Predictions of a model fitted to DFT

V on Zn's site in ZnSiN2 (space group Pbca) was studied in ML-r2SCAN with HSE06 band edges (remark: further charges may be stable), where its (0/+1) thermodynamic transition level above the valence band edge equals 3.0 eV.

Within ML-HSE06, silver thioaluminate (space group Pmc21, orthorhombic) is found to have an ion-clamped dielectric constant of 5.1.

Ba3Sb4Se9(20-3) surface (space group P1, triclinic) was studied in ML-r2SCAN+rVV10, where its surface energy γ equals 0.4 J/m2.

Within ML-HSE06 with spin–orbit coupling, the Ga0.75In0.25Sb/Al0.8125In0.1875Sb heterojunction (substrate: InAs(110)) (remark: this method failed a lab check) is found to have a conduction band offset ΔEc (positive if lower in In0.25Ga0.75Sb) of 0.4 eV.

Within ML-r2SCAN+rVV10, TcSe4S2 (space group P-1, triclinic) is found to have an effective hole mass of 1.7 m_e.

AsTiAl(10-12) surface (space group P63/mmc, hexagonal) was studied in ML-r2SCAN+rVV10, where its work function Φ equals 4.1 eV.

Zr5Rh2Al4 (space group Pbam) was studied in ML-r²SCAN, where its estimated Eg equals 0.0 eV.

Cd5Cu2Sb3Pd6 (space group P6/mmm) was studied in ML-r2SCAN+rVV10, where its estimated Eg equals 0.0 eV.

bilayer ThTaTe was studied in ML-r2SCAN+rVV10 (remark: this method failed a lab check), where its work of separation equals 0.42 J/m2.

R-3m RbDyO2(0001) on R-3m Ba3P2O8(0001) was studied in ML-r2SCAN+rVV10 with HSE06 band edges (remark: 4f levels left out), where its valence band offset ΔEv (positive if lower in Ba3P2O8) equals 1.8 eV.

ZnGa2(0001) surface (space group P6/mmm, hexagonal) was studied in ML-r²SCAN, where its surface energy γ equals 0.5 J/m2.

Within ML-r2SCAN+rVV10 with HSE06 band edges, Pnma TlAgTe(100) on Fm-3m PbS(100) is found to have a valence band offset ΔEv (positive if lower in PbS) of 0.1 eV.